Estimates, from a fitted model

compound | ML-estimated band gap [electron volts]
RbMgBr₃ (rubidium magnesium bromide): 6.33
FePSe: 0.29
Cu₃LiSi₂O₆: 3.21
In₂TlAgSe₄ (indium thallium silver selenide): 1.30
Ce₃In₂Cl₃O₆: 2.96
MgLu₂WO₆ (magnesium lutetium tungsten oxide): 1.42
SmDySe₃ (samarium dysprosium selenide): 1.50
Tl4CdCl6 (space group P4/mnc): 3.63
Na₂Sr₃Ge₂Se₈: 2.50
AlCdCuTe₃ (aluminum cadmium copper telluride) (space group F4̄3m): 1.92
CsGdBaSe3: 3.08
lithium metathioborate: 4.09
EuCu₂SnTe₄ (europium copper tin telluride): 0.92
Gd₄Se₃O₄: 1.81
Na₂In₂TeS₃: 2.47
TbNiB₅O₉.₈S₀.₂: 4.37
AsPFe: 0.22
CoGaO₃ (cobalt gallium oxide): 2.10
GeNdRbSe₄ (space group P2₁2₁2₁): 2.29
SnFeBO₄: 2.28
Tm₂Si₃TeC₅: 1.39
AuPSe₂.₈S₁.₂: 1.63
GeIn₂Li₁.₉₆Na₀.₀₄O₆: 4.13
Rb₀.₀₆Cs₀.₉₄NaSi₂O₅: 6.56